Surrogate-model predictions

At the ML-r2SCAN level, Zn_Ti + V_Ti complex in the -6 charge state in TiO2 [P42/mnm] (rutile) shows a migration barrier of 1.58 eV. According to surrogate HSE06, La on Si's site next to interstitial Si in silicon (remark: shallow levels aren't counted) has a transition level above valence band (+3/+1) of 0.27 eV. At the ML-estimated HSE06 level, Y on Hf's site next to interstitial N in monoclinic HfO2 (remark: shallow levels aren't counted) shows a thermodynamic charge transition level (+2/+1) from the valence band of 1.24 eV. At the estimated HSE06 level, one Li atom in an interstitial position and one Li atom in an interstitial position on neighbouring sites in β-Ga2O3 shows a fixed-charge binding energy for Li_i(+1) + Li_i(+1) → Li_i–Li_i(+2) of -0.19 eV.